Calculated results with some random noise added

When a nearest-neighbor F_O–Ca_La pair in rhombohedral lanthanum aluminate in R-3c is calculated with approximate HSE06, the pair binding energy for Ca_La (q = -1) + F_O (q = +1) ⇌ (Ca_La-F_O) (q = 0) (energy released on pairing) is 0.02 eV. When a nearest-neighbor Si_Hf–F_O pair in monoclinic hafnium oxide is calculated with approximate HSE06, the trap level Et − Ev (+/0) is 4.93 eV. We ran approximate r2SCAN on vacancy-assisted diffusion of substitutional Ge on Si sites in silicon (neutral) and found that its migration barrier for 3D diffusion is 0.81 eV. We ran approximate r2SCAN on Zn_i migration in hexagonal boron nitride (+2 charge state) and found that its migration barrier within the (0 0 1) plane is 0.1 eV. When N on S's site next to a vacancy of Mo in 2H-MoS2 in P63/mmc is calculated with approximate HSE06 (remark: N_S–v_Mo(-1) can rearrange into a lower defect; N_S–v_Mo can rearrange into a lower defect), the pair binding energy for N_S (q = 0) + V_Mo (q = -1) ⇌ (N_S-V_Mo) (q = -1) (energy released on pairing) is 0.71 eV. We ran approximate HSE06 on a nearest-neighbor N_O–B_Si pair in alpha-quartz silica and found that its trap level Et − Ev (+/0) is 2.56 eV. We ran approximate HSE06 on a nearest-neighbor Zn_Ga–Li_Ga pair in beta-gallium oxide in C2/m and found that its pair binding energy for Li_Ga (q = +1) + Zn_Ga (q = -1) ⇌ (Li_Ga-Zn_Ga) (q = 0) (energy released on pairing) is 0.49 eV. We ran approximate HSE06 on a nearest-neighbor F_C–B_C pair in 4H-silicon carbide in P63mc and found that its pair binding energy for B_C (q = -1) + F_C (q = +3) ⇌ (B_C-F_C) (q = +2) (energy released on pairing) is 1.89 eV.